Machine-learning estimates, not calculations

ML-predicted r2SCAN+rVV10 predicts that a film of Hf (0001) on LaOBr (001) (matlockite structure) (remark: this method failed a lab check: a work of adhesion's change between two substrates) has an ideal work of separation of 0.6 J/m2.
ML-predicted r2SCAN+rVV10 gives Fd-3m YIr2(110) on Fm-3m PrH2(110) an ideal work of separation of 3 J/m2.
ML-predicted r2SCAN+rVV10 gives Cu$_3$TaS$_4$ (100) grown on PtS (101) an ideal work of separation of 0.6 J/m2.
ML-predicted r2SCAN+rVV10 predicts that NdB$_6$ (111) grown on ZnSe (110) (remark: this method failed a lab check: work of separation) has an ideal work of separation of 0.6 J/m2.